# Machine-learning estimates for real and hypothetical materials (not simulated directly)

Q: What does ML-r2SCAN and r2SCAN+rVV10 give for YCaPTe (space group R3m)?
A: The static dielectric constant is 16.8.

Task: estimate the ML-r2SCAN result for LiH4F5 (space group I4/m).
Answer: static dielectric constant 6.39

Task: estimate the ML-r2SCAN and r2SCAN+rVV10 result for Cd5RbCs7Br18 (space group P2_1/c).
Answer: static dielectric constant 6.9

Task: estimate the ML-PBEsol+U result for CuCs3O3 (space group P-1).
Answer: static dielectric constant 11.0

Q: What does ML-r2SCAN+U and HSE06 give for beryllium metaphosphate (space group C222_1)?
A: The static dielectric constant is 4.44.

Q: What does ML-r2SCAN give for Cu4YSe3O13 (space group P4/nmm)?
A: The static dielectric constant is 9.8.

Task: estimate the ML-r2SCAN and r2SCAN+rVV10 result for BiCa4AsO (space group I4mm).
Answer: static dielectric constant 18.6

Q: What does ML-r2SCAN give for In4HgS7 (space group Pmn2_1)?
A: The static dielectric constant is 11.3.

Q: What does ML-r2SCAN give for YGdCs2O4 (space group P-3m1)?
A: The static dielectric constant is 18.0.

Q: What does ML-r2SCAN+U and HSE06 give for La3Ti9Nb2NiO24 (space group Cm)?
A: The static dielectric constant is 26.5.

Task: estimate the ML-r2SCAN+U+rVV10 and HSE06 result for WMnCuO5F (space group Pna2_1).
Answer: static dielectric constant 16.0

Task: estimate the ML-r2SCAN+rVV10 result for RbKTl2Te4 (space group I422).
Answer: static dielectric constant 14.9

Q: What does ML-r2SCAN and HSE06 give for VCu2PO7 (space group Cm)?
A: The static dielectric constant is 10.6.

Task: estimate the ML-r2SCAN result for AlBe4C2N (space group P3m1).
Answer: static dielectric constant 15.9

Q: What does ML-r2SCAN+U and HSE06 give for Ag2P2O7 (space group C2/m)?
A: The static dielectric constant is 9.6.

Q: What does ML-r2SCAN and r2SCAN+rVV10 give for sodium selenide (space group Fm-3m)?
A: The static dielectric constant is 6.08.

Task: estimate the ML-r2SCAN and r2SCAN+rVV10 result for ABBF (space group R3).
Answer: static dielectric constant 4.83

Task: estimate the ML-r2SCAN+U+rVV10 and HSE06 result for C10H6FeN4NiS4 (space group P1).
Answer: static dielectric constant 4.91

Task: estimate the ML-r2SCAN+U and PBEsol+U result for K3RaV4IO14 (space group Fddd).
Answer: static dielectric constant 10.2

Task: estimate the ML-r2SCAN0 result for Fe2PbO5 (space group Cmcm).
Answer: static dielectric constant 17.0

Task: estimate the ML-r2SCAN and r2SCAN+rVV10 result for ZrTeS4 (space group C2/m).
Answer: static dielectric constant 71

Q: What does ML-HSEsol give for CdNa4P2 (space group P2_1/m)?
A: The static dielectric constant is 14.3.

Q: What does ML-r2SCAN give for ZrZnBi2O6 (space group P2_1)?
A: The static dielectric constant is 36.0.

Task: estimate the ML-r2SCAN result for Zr2Sr3O7 (space group I4/mmm).
Answer: static dielectric constant 60.0